At the ML-r²SCAN level, a-Si$_{0.61}$Ta$_{0.31}$Sc$_{0.08}$O$_{1.461}$N$_{0.436}$ (remark: a learned potential made the glass) shows an estimated E$_g$ including tail states of 2.7 eV.

At the ML-r²SCAN level, LiAcTeO$_5$ (space group C2/c) (at 300 K) shows an isotopically pure lattice thermal conductivity of 4 W/m·K.

According to ML-r2SCAN+rVV10, the (11$\bar{2}$0) surface of MgAlAsSe (space group R3m) (from the bulk band edges) has an ionization potential (IP) of 5.8 eV.

At the ML-r²SCAN level, Bi3MgO7 (space group Pnma) shows a bulk modulus K of 99 GPa.

At the ML-r2SCAN with HSE06 band edges level, an O vacancy defect ($\mathrm{Vac_{O}}$) in C$_{17}$H$_{14}$O (space group P$\bar{1}$) (remark: further charges may be stable) shows a transition level ε(+/0) measured from the VBM of 1.0 eV.

According to ML-r²SCAN, the (30$\bar{3}$1) surface of CaCu$_3$Ga$_2$ (space group P6/mmm) has a workfunction of 3.7 eV.

According to ML-r2SCAN+rVV10, ZrAl$_3$ (001) covered by ZnGa$_2$O$_4$ (100) (remark: this method failed a lab check) has a separation work of 3.1 J/m^2.

According to ML-r²SCAN, ErPdHg (space group P$\bar{6}$2m) has a formation energy per atom of -0.8 eV per atom.

According to ML-r²SCAN, a-W$_{57}$Ni$_{14}$P$_{29}$ (at.%) (remark: a learned potential made the glass) has an energy of formation of 0.0 eV per atom.

According to ML-r2SCAN, quasi-harmonic to first order, Cu$_5$InO$_4$ (space group Pbcn) has a mean linear thermal expansion coefficient at 300 K from r2SCAN of 5 ppm/K.

According to ML-r²SCAN, Ti$_2$MnAl (space group Cmcm) has an estimated E$_{gap}$ of 0.0 eV.

At the ML-r²SCAN level, Y$_4$SbO$_4$I (space group C2/m) shows a bulk modulus K of 83 GPa.

According to ML-r²SCAN, the (100) surface of Co2NbSn (space group Fm-3m) has a workfunction of 4.2 eV.

At the ML-r2SCAN+rVV10 level, Fm-3m RbCl(110) on Ibam SiS2(110) (remark: this method failed a lab check) shows a separation work of 0.1 J/m^2.

At the ML-r2SCAN+U level, RbYMnWO$_6$ (space group P2$_1$) shows a bulk modulus K of 85 GPa.

According to ML-HSE06 with spin–orbit coupling, the Ge$_{0.875}$Sn$_{0.125}$–Si$_{0.0625}$Ge$_{0.9375}$ heterointerface on Si$_{0.75}$Ge$_{0.25}$(001) (remark: this method failed a lab check) has a valence band offset ΔE$_v$ (positive if lower in Si$_{0.0625}$Ge$_{0.9375}$) of 0.3 eV.

According to ML-r2SCAN with hybrid band edges, an a-Hf$_{0.9}$Tb$_{0.1}$O$_{1.95}$ gate dielectric on Ge$_7$Sn (remark: a learned potential made the glass; this method failed a lab check; 4f levels left out) has a conduction band offset ΔE$_c$ (positive if lower in Ge$_7$Sn) of 3.1 eV.

According to an ML model of a learned potential, amorphous Sb39Y26Mg23Ti12 oxide has a density of 4.6 g/cm3.

At the ML-r2SCAN+rVV10 level, 1L-GeS/AuIn$_2$ (111) shows an unrelaxed work of separation W$_{sep}$ of 0.6 J/m^2.

At the ML-r2SCAN+rVV10 level, amorphous Fe78Si17Sr5 oxide (remark: a learned potential made the glass) shows a density of 4.5 g/cm3.

At the ML-r²SCAN level, the In$_2$AsP (001)–PdGe interface shows a γ$_{int}$ of 0.7 J/m^2.

According to ML-r²SCAN, a-As$_{28}$Sb$_{18}$Se$_{54}$ (at.%) (remark: a learned potential made the glass) has an ε(0) of 17.

According to ML-HSE06 with spin–orbit coupling, In0.875Ga0.125As/In0.1875Al0.8125As0.5625Sb0.4375 on GaAs(001) (remark: this method failed a lab check) has a valence band offset ΔE$_v$ (positive if lower in In$_{0.1875}$Al$_{0.8125}$As$_{0.5625}$Sb$_{0.4375}$) of 0.0 eV.

According to ML-r²SCAN, the N-terminated diamond (100)–VNi$_3$ interface has a γ$_{int}$ of 2.9 J/m^2.